Machine-learning estimates, not calculations

Within estimated r2SCAN, boron interstitial migration in α-quartz O2Si [P3_221] (neutral charge state) is found to have a migration barrier of 2.1 eV.

Within estimated r2SCAN, Be migration by the interstitial mechanism in ZnS [F-43m] (zinc-blende, charge +2) is found to have a migration barrier of 0.79 eV.

Within estimated r2SCAN, platinum interstitial migration in corundum Al2O3 [R-3c] (4+ charge state) is found to have a migration barrier of 4.33 eV.

Migration of the Si(Ca)–Vac(Ca) pair in fluorite-type CaF2 [Fm-3m] (neutral charge state) was studied in ML-HSE06, where its migration barrier equals 1.97 eV.

Migration of the Ge(Nb)–Vac(Nb) pair in bcc Nb [Im-3m] was studied in ML-predicted r2SCAN, where its migration barrier equals 0.98 eV.

Within ML-r2SCAN, platinum interstitial migration in bulk 2H-MoS2 [P6_3/mmc] (2+ charge state) is found to have a migration barrier of 1.15 eV.

Cu migration by the vacancy mechanism in NiSi [Pnma] (orthorhombic, on Si's site, paired with a vacancy of Si) was studied in ML-estimated r2SCAN, where its migration barrier equals 1.65 eV.

Within ML-HSE06, beryllium interstitial migration in rutile GeO2 [P4_2/mnm] (2+ charge state) is found to have a migration barrier of 0.64 eV.

Within ML-predicted HSE06, Ti migration by the interstitial mechanism in Cu2O [Pn-3m] (cuprite, charge +4) is found to have a migration barrier of 0.91 eV.

Migration of the Li(Ti)–Vac(Ti) pair in rock-salt NTi [Fm-3m] was studied in surrogate r2SCAN, where its migration barrier equals 3.15 eV.

Tungsten interstitial migration in β-Ga2O3 [C2/m] (1+ charge state) was studied in ML-estimated r2SCAN, where its migration barrier equals 0.94 eV.

Within ML-estimated HSE06, Sc migration by the vacancy mechanism in ZnSe [F-43m] (zinc-blende, on Zn's site, paired with a vacancy of Zn, charge -1) is found to have a migration barrier of 1.47 eV.

Within ML-predicted r2SCAN, Ta migration by the interstitial mechanism in GaSb [F-43m] (zinc-blende, charge +3) is found to have a migration barrier of 1.56 eV.

I migration by the interstitial mechanism in Y2O3 [Ia-3] (bixbyite, charge -1) was studied in ML-predicted r2SCAN, where its migration barrier equals 1.45 eV.

Cadmium interstitial migration in zinc-blende AlAs [F-43m] (neutral charge state) was studied in estimated r2SCAN, where its migration barrier equals 0.9 eV.

Within surrogate r2SCAN, H migration by the interstitial mechanism in LiTaO3 [R3c] (rhombohedral, charge -1) is found to have a migration barrier of 0.72 eV.

Ge migration by the interstitial mechanism in GaP [F-43m] (zinc-blende, charge 0) was studied in surrogate r2SCAN, where its migration barrier equals 0.69 eV.

Migration of the Hf(B)–Vac(B) pair in zinc-blende AsB [F-43m] (1+ charge state) was studied in ML-HSE06, where its migration barrier equals 4.22 eV.

Within ML-predicted r2SCAN, sulfur interstitial migration in bulk 2H-Se2W [P6_3/mmc] (2- charge state) is found to have a migration barrier of 1.41 eV.

Within estimated r2SCAN, tungsten interstitial migration in zinc-blende CdTe [F-43m] (3+ charge state) is found to have a migration barrier of 1.2 eV.

Migration of the Zn(Si)–Vac(Si) pair in C54 Si2Ti [Fddd] was studied in estimated r2SCAN, where its migration barrier equals 1.27 eV.

Br migration by the interstitial mechanism in ZrSiO4 [I41/amd] (zircon-type, charge +3) was studied in ML-r2SCAN, where its migration barrier equals 0.92 eV.

Cobalt interstitial migration in hexagonal BN [P6_3/mmc] (1+ charge state) was studied in ML-predicted r2SCAN, where its migration barrier equals 0.19 eV.

He migration by the interstitial mechanism in ZnTe [F-43m] (zinc-blende, charge 0) was studied in ML-estimated r2SCAN, where its migration barrier equals 0.66 eV.

Within ML-HSE06, N migration by the vacancy mechanism in SiC [F-43m] (3C, on C's site, paired with a vacancy of C, charge 0) is found to have a migration barrier of 3.99 eV.

Within ML-estimated r2SCAN, Cl migration by the vacancy mechanism in Ru [P63/mmc] (hcp, on Ru's site, paired with a vacancy of Ru) is found to have a migration barrier of 1.76 eV.

Cobalt interstitial migration in monoclinic O2Zr [P2_1/c] (1+ charge state) was studied in surrogate r2SCAN, where its migration barrier equals 2.93 eV.

Scandium interstitial migration in wurtzite AlN [P6_3mc] (1+ charge state) was studied in ML-estimated r2SCAN, where its migration barrier equals 1.8 eV.

Tantalum interstitial migration in zinc-blende AsGa [F-43m] (2+ charge state) was studied in ML-estimated r2SCAN, where its migration barrier equals 1.84 eV.

Si migration by the interstitial mechanism in TiO2 [P42/mnm] (rutile, charge +2) was studied in ML-r2SCAN, where its migration barrier equals 1.09 eV.

Within estimated r2SCAN, fluorine interstitial migration in wurtzite GaN [P6_3mc] (1+ charge state) is found to have a migration barrier of 1.72 eV.

Within ML-r2SCAN, Cu migration by the vacancy mechanism in TaC [Fm-3m] (rock-salt, on C's site, paired with a vacancy of C) is found to have a migration barrier of 4.05 eV.